Surrogate-model predictions for known or invented materials

Formula, Space group, Theory, Result
Ta3Nb2Tc4Mo2, Im-3m, ML-r²SCAN, plasma frequency 5.78 eV
Li7CuSb2, I4/mmm, ML-r²SCAN, plasma frequency 2.42 eV
Mn4Co3Ni8Ge6B4, Pm, ML-r²SCAN, plasma frequency 2.28 eV
NdRhSi2, Immm, ML-r²SCAN, plasma frequency 3.26 eV
Zr4Co2N, Fd-3m, "ML-r2SCAN, from the Fermi surface", mean plasma frequency 1.46 eV
Y4Pd12Al, Im-3m, ML-r²SCAN, plasma frequency 3.39 eV
Ca4Ga3, R-3, ML-r²SCAN, plasma frequency 2.47 eV
DyPtAu, Cmcm, ML-r²SCAN, plasma frequency 4.39 eV